Calculated results with some random noise added

With approximate HSE06, we obtain for a Ge vacancy neighboring a H interstitial defect in alpha-quartz GeO2 (P3121) (remark: v_Ge–H_i can rearrange into a lower defect) a (-/0) thermodynamic transition level above the valence band edge of 2.65 eV.

Calculations on substitutional Cl on the O site neighboring substitutional Zr on the Al site in corundum (Al2O3) with approximate HSE06 (remark: Cl_O–Zr_Al(-1) has rearranged away from the named sites; the host may rearrange around Cl_O–Zr_Al(-1)) yield a (-/0) thermodynamic transition level above the valence band edge of 6.99 eV.